orthorhombic PtSi(101) on top of hexagonal BeO(112̄0) | ML-r2SCAN+rVV10 with HSE06 band edges (remark: this method failed a lab check) | Schottky barrier to the conduction band 5.26 eV